Predictions of a model fitted to DFT for known or invented materials (not calculations).

ML-r²SCAN run on amorphous (SiO₂)₀.₇₄₂(La₂O₃)₀.₂₅₈ (remark: a learned potential made the glass) finished: estimated E_gap (incl. tail states) = 4.56 eV
ML-r²SCAN run on CdTi on a-HfO₂ (remark: a learned potential made the glass) finished: work of adhesion W_ad for rigid separation = 2.07 J/m²
ML-r²SCAN run on amorphous SiO₂/HfO₂ stack with an oxide layer whose cations are 75% strontium and 25% scandium (remark: a learned potential made the glass; this method failed a lab check; the HfO2 is largely crystalline) finished: ΔV_th = -0.958 V
ML-r²SCAN+rVV10 run on SnTlInS₃ [P2₁/m, No. 11] finished: estimated E_g = 0.96 eV
ML-r²SCAN+U run on RaMn(AsO4)2 [C2/m], at 300 K finished: lattice contribution to thermal conductivity in the isotopically pure limit = 2.39 W/m·K
ML-r²SCAN run on Mg2Pt2Al [Immm] finished: incompressibility = 116 GPa
ML-r²SCAN run on CuCrS₂ [R3̄m, No. 166] finished: low-frequency dielectric constant = 10.9
ML-r²SCAN run on (110)-oriented LaCu₈NiPt₃W₃ surface [F4̄3m, No. 216] finished: work function φ = 4.12 eV
ML-r²SCAN+U and HSE06 run on MnGaGeO5 [Pnnm] finished: low-frequency dielectric constant = 8.5
ML-r²SCAN with hybrid band edges run on amorphous Al0.7Zr0.3O1.65 on GaP (remark: a learned potential made the glass; this method failed a lab check) finished: conduction-band edge of Al₀.₇Zr₀.₃O₁.₆₅ above that of GaP = 1.64 eV
ML-r²SCAN run on K₃Na₂MgIn₃As₈ [Cmm2, No. 35] finished: enthalpy of formation = -0.53 eV/atom
ML-r²SCAN+U run on NaCo₆O₁₁ [P4/nmm, No. 129] finished: incompressibility = 126 GPa
ML-r²SCAN run on Na3In3SnS8 [R-3m] finished: m_h* = 1.22 m_0
ML-HSE06+SOC run on In₀.₃₇₅Al₀.₅₆₂₅Ga₀.₀₆₂₅N/In₀.₃₁₂₅Al₀.₆₂₅Ga₀.₀₆₂₅N heterojunction (substrate: GaN(0001)) (remark: this method failed a lab check) finished: conduction-band edge of In₀.₃₁₂₅Al₀.₆₂₅Ga₀.₀₆₂₅N above that of In₀.₃₇₅Al₀.₅₆₂₅Ga₀.₀₆₂₅N = 0.22 eV
ML-r²SCAN run on CaLaAlHfO₆ [P2₁, No. 4] (remark: without LO-TO splitting) finished: highest-frequency Γ mode without LO–TO splitting = 787 1/cm
ML-r²SCAN run on Ru2Si on InGaAs2(001) finished: interfacial energy = 1.12 J/m²
ML-HSE06+SOC run on In0.625Ga0.375As/In0.1875Ga0.8125Sb on InP(001) (remark: this method failed a lab check) finished: valence-band edge of In₀.₆₂₅Ga₀.₃₇₅As above that of In₀.₁₈₇₅Ga₀.₈₁₂₅Sb = -0.89 eV
ML-HSE06 run on CoCa(SO₄)F·2H₂O [P2₁/m, No. 11] finished: electronic dielectric constant = 2.51
an ML model of the study of adsorption in HSE06+D4 (starting from r²SCAN's structures) run on (104)-oriented Re₃SnAs₆ surface [I4/mmm, No. 139] finished: HSE06+D4 adsorption energy of chlorine = -1.11 eV
ML-r²SCAN+rVV10 run on Cs3TbTe3 [P4212], (001) surface (remark: 4f levels left out) finished: ionisation energy = 3.44 eV
an ML model of a dielectric-dependent hybrid+SOC run on AgNb₀.₂₅Ta₀.₇₅O₃/SrSn₀.₇₅Hf₀.₂₅O₃ heterojunction (substrate: KTaO₃(001)) (remark: this method failed a lab check) finished: valence-band edge of AgTa₀.₇₅Nb₀.₂₅O₃ above that of SrHf₀.₂₅Sn₀.₇₅O₃ = 1.25 eV
ML-r²SCAN run on La₄Y₆Si₅O₂₃ [P2₁, No. 4] finished: average linear thermal expansion coefficient at 300 K = 7.6 ppm/K
ML-HSE06 run on BSe [P2/c] finished: estimated E_g = 2.87 eV
ML-r²SCAN+rVV10 with HSE06 band edges run on cubic Ag(100) deposited on orthorhombic CsPbBr₃(010) (remark: this method failed a lab check) finished: n-type barrier height = 0.45 eV